All values below are estimates from a machine-learned model of what the named method would give, not calculations or measurements. Some random noise has been added.

The work of separation (relaxed, with the impurity staying on whichever surface gives the lower energy) obtained with estimated r2SCAN for an overlayer of Au(001) on scheelite-type LiYF4(112) with 11.4 atoms of B per square nanometre at the buried interface (remark: not checked against measurements) is 0.2 J/m².
Density functional theory with estimated r2SCAN+rVV10 puts the work of separation for the Ni(001)-on-MgTiO3(10-14) (ilmenite structure) interface carrying an amount of Si equivalent to 2/3 ML (remark: this method failed a lab check: a work of adhesion's change between two substrates) at about 1.61 J/m².
For the relaxed adhesion energy (work per area to split the interface, minimized over which surface keeps the impurity) of Ag(001) on Ta-ended TaN(0001) (ε-TaN structure) with a sheet density of 7.7e14 F atoms per cm² trapped beneath the film (remark: this method has passed no lab check, and failed one on pairs that react), estimated r2SCAN+rVV10 yields 0.78 J/m2.
We report the estimated r2SCAN interfacial work of separation (both surfaces relaxed, impurity retained by the one that binds it more strongly) for Na(110) bonded to Si-ended FeSi-type CoSi(111) with C at 1.70 monolayer coverage in between (remark: not checked against measurements) as about 1.5 J/m2.
Applied to a film of Cd(0001) on HfC(001) (rock salt structure) with 6.5e14 atoms/cm² of C at the interface (remark: not checked against measurements), estimated r2SCAN gives the work of separation (relaxed, with the impurity staying on whichever surface gives the lower energy) as about 1.1 J/m².
Note on Co(0001) on In2O3(01-12) (corundum structure) with B at a dose of 1.3e15 cm^-2 trapped beneath the film (remark: not checked against measurements): relaxed interfacial work of separation with estimated r2SCAN is 2.3 J/m2.
Applied to an interface holding a sheet density of 9.3e14 S atoms per cm² between Pt(111) and Al2SiO5(101) (andalusite structure) (remark: not checked against measurements), estimated r2SCAN gives the relaxed film-substrate work of separation as 0.20 J/m².
With the estimated r2SCAN functional, the work of separation for the CuZn(110)/TaSi2(11-21) (C40 structure) interface with 7.8e14 atoms/cm² of S (remark: not checked against measurements) works out to about 0.6 J/m².
This section concerns Bi(0001) deposited over 1.17 ML of S on Mo-ended SrMoO3(001) (cubic perovskite structure) (remark: not checked against measurements), whose relaxed film-substrate work of separation in estimated r2SCAN is about 0.2 J/m2.
Our estimated r2SCAN+rVV10 estimate of the relaxed work of separation (cost per unit area of detaching the film, with the impurity on the more favourable face) for an overlayer of Au(001) on MnP-type IrSi(011) with O at 12.0 atoms per nm² at the buried interface (remark: this method has passed no lab check, and failed one on pairs that react) is about 1.2 J/m2.
Estimated r2SCAN+rVV10 predicts the work of separation after relaxation for the In(101)/rock salt-type NaF(001) interface after the addition of 7.0e14 atoms/cm² of Al (remark: this method failed a lab check: a work of adhesion's change between two substrates) to be 0.5 J/m2.
We consider Au(001)/rock salt-type NaCl(001) with Cl at a dose of 6.5e14 cm^-2 between film and substrate (remark: not checked against measurements), for which the estimated r2SCAN work of adhesion (energy per area to part the interface into relaxed surfaces, leaving the impurity where the energy is lower) is 0.2 J/m².
The relaxed work of separation for the Pd(111)/spinel-type MgAl2O4(001) boundary decorated with 1/3 ML of S (remark: this method failed a lab check: a work of adhesion's change between two substrates), according to estimated r2SCAN+rVV10, is about 0.27 J/m2.
With exchange and correlation described by estimated r2SCAN+rVV10, the impurity-modified work of separation for Pt(111) on B-ended rhenium diboride-type ReB2(0001) with Mg at 9.8 atoms per nm² between them (remark: this method has passed no lab check, and failed one on pairs that react) is 3.1 J/m².
Note that the estimated r2SCAN+rVV10 work of separation (relaxed separated slabs minus the joined interface, per unit area, with the impurity on its preferred side) for Au(111) bonded to C49-type TiSi2(010) with S at an areal density of 8.0 nm^-2 in between (remark: this method has passed no lab check, and failed one on pairs that react) is about 0.3 J/m².
Within the estimated r2SCAN+rVV10 approximation, the work of separation (relaxed, with the impurity staying on whichever surface gives the lower energy) for Zn(0001) on antifluorite-type Li2O(110) with F at an areal density of 5.9 nm^-2 between them (remark: this method failed a lab check: a work of adhesion's change between two substrates) takes the value 1.57 J/m2.
Estimated work of separation (relaxed separated slabs minus the joined interface, per unit area, with the impurity on its preferred side) for CuPd(110) in contact with rutile-type MgF2(101) across an interface containing Mn at 0.69 monolayer coverage (remark: not checked against measurements) (estimated r2SCAN): 0.9 J/m2.
